Approximate values: calculated results with some random noise added.

With approximate r²SCAN, the ideal work of separation with unrelaxed surfaces for crystalline MoTa on amorphous HfSiO4 with 7 O/nm² between them (remark: a learned potential made the glass) is about 1.64 J m-2.
When a film of Sn3Ir on amorphous SiO2 (remark: a learned potential made the glass) is treated with approximate r²SCAN, the ideal work of separation with unrelaxed surfaces is about 0.1 J m-2.
For the Bi(0001)/single-layer WS2 contact, approximate r2SCAN+rVV10 gives the work of separation without relaxation as 0.4 J m-2.
Within the approximate r2SCAN+rVV10 approximation, the work of separation without relaxation for the Al(111)/single-layer PtS2 contact takes the value about 0.8 J m-2.
In approximate r²SCAN, the ideal work of separation with unrelaxed surfaces associated with a film of crystalline Zr3Ti on amorphous HfO2, with 2 interfacial O atoms per nm² (remark: a learned potential made the glass) is 3.9 J m-2.
The ideal work of separation with unrelaxed surfaces that approximate r²SCAN assigns to crystalline NbOs on amorphous ZrO2 (remark: a learned potential made the glass) is about 3.7 J m-2.
Density functional theory with approximate r²SCAN puts the ideal work of separation with unrelaxed surfaces for a film of Pd3Hf on amorphous HfO2 (remark: a learned potential made the glass) at 1.62 J m-2.
The short answer is that the approximate r²SCAN ideal work of separation with unrelaxed surfaces for a film of crystalline Cu3Pd on amorphous Al2O3, with 7 interfacial O atoms per nm² (remark: a learned potential made the glass) is about 2.63 J m-2.
If approximate r2SCAN+rVV10 is used for the Co(0001)/single-layer Sb2Te3 contact, the resulting work of separation without relaxation is 1.58 J m-2.
For the ideal work of separation with unrelaxed surfaces for a film of Ru3Zr on amorphous ZrO2 (remark: a learned potential made the glass), the approximate r²SCAN value is about 3.66 J m-2.
The approximate r²SCAN ideal work of separation with unrelaxed surfaces for largely disordered CdLu on amorphous ZrO2 with 2 O/nm² between them (remark: a learned potential made the glass) is about 4.56 J m-2.
The table lists the approximate r2SCAN+rVV10 work of separation without relaxation for the Nb2CS2/single-layer antimonene contact as about 0.53 J m-2.
For reference, the approximate r²SCAN ideal work of separation with unrelaxed surfaces for a film of PbRu on amorphous HfO2 (remark: a learned potential made the glass) is about 0.51 J m-2.
The approximate r2SCAN+rVV10 prediction for the work of separation without relaxation of the Os(10-10)/single-layer PtS2 contact (remark: the sheet didn't stay whole) is about 2.7 J m-2.
The value we adopt for the approximate r²SCAN ideal work of separation with unrelaxed surfaces of a film of crystalline TaTiN2 on amorphous Al2O3 (remark: a learned potential made the glass) is 0.34 J m-2.
If you need the ideal work of separation with unrelaxed surfaces for Ta3Ca on amorphous Al2O3 (remark: a learned potential made the glass), approximate r²SCAN gives about 2.03 J m-2.
Modelling a film of crystalline TaZr on amorphous ZrO2, with 4.5 interfacial O atoms per nm² (remark: a learned potential made the glass) with approximate r²SCAN, one finds that the ideal work of separation with unrelaxed surfaces is about 4.18 J m-2.
Approximate r2SCAN+rVV10 predicts the work of separation without relaxation for the Nb(110)/single-layer InSe contact (remark: the sheet didn't stay whole) to be about 3.6 J m-2.
